Neural-network predictions for known or invented materials

When the calcite-structured magnesium carbonate (10−14)/hafnium(0001) interface is calculated with ML-r²SCAN+rVV10 with HSE06 band edges, the n-SBH is 2.07 eV.
We ran ML-r²SCAN with HSE06 band edges on the V_Rb defect in orthorhombic Rb2MnCrS4 (Fddd, no. 70) (optimal growth conditions for forming the defect) (remark: further charges may be stable) and found that its formation energy (EF = Eg/2) is 0.49 eV.
We ran ML-r²SCAN+rVV10 on double-layer InPS4 (remark: this method failed a lab check) and found that its work of separation W_sep is 0.237 J/m^2.
When trigonal FeVTeO6 (P-31c, no. 163) (calculated at 300 K) is calculated with ML-r²SCAN+U, the phonon thermal conductivity of the isotopically pure crystal is 5.8 W m⁻¹ K⁻¹.
When a rhombohedral Gd4RhS3(10-11) slab (R-3m, no. 166) is calculated with ML-r²SCAN+rVV10, the surface formation energy is 1.20 J/m^2.
We ran an ML model of a learned potential on glassy Ge0.18As0.25Sb0.11S0.46 and found that its mass density is 3.62 g/cc.
We ran ML-r²SCAN on LaYRh2Ga2 (P-3m1) and found that its unscreened plasma frequency is 4.34 eV.
We ran ML-r²SCAN+rVV10 on amorphous N65Ti17Ba11Bi7 oxide (remark: a learned potential made the glass) and found that its E_form is -1.77 eV/atom.
We ran ML-HSE06 on rhombohedral CaH3Fe4O12 (R-3, no. 148) and found that its hole effective mass is 3.5 m₀.
When monoclinic CuGa2O3(OH) (P21/c, no. 14) is calculated with ML-r²SCAN, the r2SCAN electronic dielectric constant is 4.33.
We ran ML-r²SCAN+D4 on orthorhombic Pd6Cu5S (Immm, no. 71) and found that its estimated E_gap is 0.00 eV.
When orthorhombic MgPdRu (Cmcm, no. 63) is calculated with ML-PBEsol, the compression modulus is 154 GPa.
We ran ML-r²SCAN+rVV10 on monoclinic Sr2GaSnAs (P21/m, no. 11) and found that its unscreened plasma frequency is 0.41 eV.
When triclinic Th2Zn3FeAs4 (P1, no. 1) is calculated with ML-r²SCAN, the estimated E_gap is 0.00 eV.
We ran ML-r²SCAN+U on Li5VSi2O8 (P21) (at 300 K) and found that its phonon thermal conductivity of the isotopically pure crystal is 7.6 W m⁻¹ K⁻¹.
When the V_O defect in monoclinic ScMnPW2O9 (P21/c, no. 14) is calculated with ML-DD-RSH-CAM (remark: further charges may be stable), the acceptor ionization energy (-/0) is 2.74 eV.
We ran ML-r²SCAN+rVV10 on the V_In× defect in tetragonal TlIn3Se4 (I422, no. 97) (In-rich) and found that its defect formation energy is 1.29 eV.
We ran ML-r²SCAN on a NaCl-type silver iodide(100) slab and found that its VBM depth below vacuum is 5.44 eV.
We ran ML-r²SCAN with HSE06's shift on amorphous As18Ta2Pb80 (remark: a learned potential made the glass; this method failed a lab check) and found that its estimated optical band gap (Tauc) is 1.06 eV.
We ran an ML model of a dielectric-dependent hybrid with spin–orbit coupling on the β-Lu2O3/β-Ga1.75Al0.25O3 interface, strained to β-AlGaO3 (010) (remark: this method failed a lab check) and found that its valence-band edge of the first layer above that of the second layer is 0.62 eV.
When monoclinic Be2Sn2NP3 (C2, no. 5) is calculated with ML-r²SCAN, the mean linear CTE at 300 K is 5.6 ppm/K.
When a cubic potassium chloride (100)/cubic calcium selenide (100) junction is calculated with ML-r²SCAN+rVV10 with HSE06 band edges, the valence-band edge of the film above that of the substrate is -3.15 eV.
When the (11-1) surface of PdTi7Si16O48 (P2) (from the bulk band edges) is calculated with ML-HSE06, the VBM depth below vacuum is 8.93 eV.
When La3SnTe2 (P-3m1) is calculated with ML-r²SCAN, the rigidity modulus is 28.7 GPa.